These calculated values have been blurred a little, so none is exact

compound; space group; system; functional; remark; result
diamond cubic Si; -; Se substituting for Si adjacent to O at an interstitial site; approximate HSE06; -; binding energy of the +1 complex 0.63 eV
h-BN; P63/mmc; Be on B's site next to O on N's site; approximate HSE06; -; binding energy (positive if they attract) (between neutral defects) 6.6 eV
bixbyite In2O3; Ia-3; Mo on In's site next to interstitial F; approximate HSE06; F_i can rearrange into a lower defect; neutral-state association energy 2.21 eV
In0.5Ga0.5As, with In and Ga in alternate (001) planes (the real alloy is mostly random); -; first-neighbour pair formed by the As monovacancy and the Si-on-In substitution; approximate HSE06; -; pair binding energy at total charge +2 -0.75 eV
Hf0.5Zr0.5O2 in hafnia's polar orthorhombic form, with Hf and Zr in alternate (001) planes; -; F on O's site next to Sc on Hf's site; approximate HSE06; -; energy gain upon F_O(-1) + Sc_Hf(-1) → F_O–Sc_Hf(-2) 0.46 eV
4H-SiC; -; complex of a Ge_Si substitution and an O_i interstitial; approximate HSE06; -; defect-pair binding energy for Ge_Si(0) + O_i(-2) → Ge_Si–O_i(-2) -0.01 eV
β-Ga2O3; -; complex of Hf at a Ga site and Zn replacing a Ga atom; approximate HSE06; -; binding energy (positive if they attract) (Hf_Ga(+1) + Zn_Ga(0) → Hf_Ga–Zn_Ga(+1)) -0.11 eV
sapphire (Al2O3); -; one N atom in place of a host O atom paired with one Y atom in place of a host Al atom at nearest-neighbour distance; approximate HSE06; -; binding energy when E_F lies at mid-gap -0.27 eV
zinc-blende GaP; -; zinc replacing a gallium atom paired with zinc replacing a gallium atom; approximate HSE06; -; energy gain upon Zn_Ga(-1) + Zn_Ga(-1) + h⁺ → Zn_Ga–Zn_Ga(-1) 0.08 eV
diamond; -; substitutional Ge on the C sublattice paired with P substituting for C; approximate HSE06; -; pair binding energy (Ge_C(0) + P_C(0) → Ge_C–P_C(0)) -1.34 eV
polar orthorhombic HfO2; -; single Ti atom replacing Hf adjacent to a single O interstitial; approximate HSE06; -; energy gain upon Ti_Hf(-2) + O_i(-2) → Ti_Hf–O_i(-4) -0.43 eV
diamond-cubic Ge; -; complex of sulfur replacing a germanium atom and sulfur replacing a germanium atom; approximate HSE06; -; neutral binding energy 1.39 eV
InGaZnO4; P2/m; substitutional Sn on the Ga site with the Li_Zn substitutional defect as its nearest neighbour, an ordered alloy; approximate HSE06; -; binding energy (positive if they attract) (Li_Zn(0) + Sn_Ga(+1) → Li_Zn–Sn_Ga(+1)) -0.12 eV
zinc-blende GaAs; F-43m; Ga_As substitutional defect with the Mg_Ga substitutional defect as its nearest neighbour; approximate HSE06; -; pair binding energy (Ga_As(+1) + Mg_Ga(-1) + 3 h⁺ → Ga_As–Mg_Ga(+3)) 0.73 eV
wurtzite AlN; P63mc; nearest-neighbour configuration of the B-on-Al substitution and the B_Al substitutional defect; approximate HSE06; -; binding energy (positive if they attract) (between neutral defects) -0.42 eV
wurtzite GaN; P63mc; nearest-neighbour configuration of an extra F atom between lattice sites and Sn occupying one Ga site; approximate HSE06; F_i can rearrange into a lower defect; energy gain upon Sn_Ga(+1) + F_i(-1) → Sn_Ga–F_i(0) 1 eV